B-terminated ScB₂(112̄1)–Tl(0001) interface by ML-r²SCAN+rVV10 -> interface spacing 2.04 Å
Sn(100) on HfGeO4(112) (scheelite structure) by ML-r²SCAN+rVV10 -> interface spacing 1.96 Å
Mo-terminated Mo₂B(001)–Pb(111) interface by ML-r²SCAN+rVV10 -> interface spacing 2.37 Å
Zn(0001) on B-ended MgB2(10−14) (aluminium diboride structure) by ML-r²SCAN+rVV10 -> interface spacing 1.36 Å
ZnTiO₃(101̄4)–Re(0001) interface by ML-r²SCAN+rVV10 -> interface spacing 1.45 Å
HfSi₂(111)–Na(110) interface by ML-r²SCAN+rVV10 -> interface spacing 1.97 Å
WB(112)–Ga(010) interface by ML-r²SCAN+rVV10 -> interface spacing 1.75 Å
Mo-terminated Mo₃Si(001)–W(110) interface by ML-r²SCAN+rVV10 -> interface spacing 1.98 Å
CoAl(110) on MgTiO3(0001) (ilmenite structure) by ML-r²SCAN+rVV10 -> interface spacing 2.10 Å
Ca-terminated CaTiO₃(010)–Pd(111) interface by ML-r²SCAN+rVV10 -> interface spacing 2.34 Å
B-terminated NbB₂(0001)–Pb(111) interface by ML-r²SCAN+rVV10 -> interface spacing 2.48 Å
Mg(0001) on CaO(001) (rock salt structure) by ML-r²SCAN+rVV10 -> interface spacing 2.75 Å
AlF₃(101̄0)–Al(001) interface by ML-r²SCAN+rVV10 -> interface spacing 2.55 Å
CdF₂(110)–Na(110) interface by ML-r²SCAN+rVV10 -> interface spacing 1.49 Å
CaTiO₃(001)–Pd(111) interface by ML-r²SCAN+rVV10 -> interface spacing 2.01 Å
Ru-terminated RuSi(111)–Nb(110) interface by ML-r²SCAN+rVV10 -> interface spacing 1.91 Å